# Surrogate-model predictions for real and hypothetical materials

[ML-r²SCAN with HSE06 band edges] MgLa on InAlAs2(001) (remark: this method failed a lab check): ΦBn = 0.1 eV
[ML-r²SCAN with HSE06 band edges] InP3 on an InGaP2(110) substrate (remark: this method failed a lab check): ΦBn = 0.9 eV
[ML-r²SCAN with HSE06 band edges] PtGe on diamond(110) (remark: this method failed a lab check): ΦBn = 4.3 eV
[ML-r²SCAN with HSE06 band edges] Yb3Ge5 on a ZnTe(001) substrate (remark: this method failed a lab check): ΦBn = 0.7 eV
[ML-r²SCAN with HSE06 band edges] TaCr2 on GaP(110) (remark: this method failed a lab check): ΦBn = 1.1 eV
[ML-r²SCAN with HSE06 band edges] NiAs on a c-BN(110) substrate (remark: this method failed a lab check): ΦBn = 2.8 eV
[ML-r²SCAN with HSE06 band edges] HfN on a SiGe(100) substrate (remark: this method failed a lab check): ΦBn = 0.8 eV
[ML-r²SCAN with HSE06 band edges] V3Rh on a 4H-SiC(000-1) substrate (remark: this method failed a lab check): ΦBn = 1.4 eV